Formula; Method; Remark; Result
Ge2Sb2Te5(0001)/CuInTe2(110) interface; ML-r2SCAN+rVV10 with HSE06 band edges; -; valence band offset E_v(Ge2Sb2Te5) − E_v(CuInTe2) 0.05 eV
Sm2O2Te(103)/Ge3N4(10-10) interface; ML-r2SCAN+rVV10 with HSE06 band edges; 4f levels left out; valence band offset E_v(Sm2O2Te) − E_v(Ge3N4) 1.25 eV
Pmn21 Te2SO7(010) on R-3m MgCN2(11-20), fit 3; ML-r2SCAN+rVV10 with HSE06 band edges; -; valence band offset E_v(Te2SO7) − E_v(MgCN2) -3.26 eV
Fd-3m ZnRh2O4(111) on P3221 SiO2(10-10); ML-r2SCAN+rVV10 with HSE06 band edges; -; valence band offset E_v(ZnRh2O4) − E_v(SiO2) 2.27 eV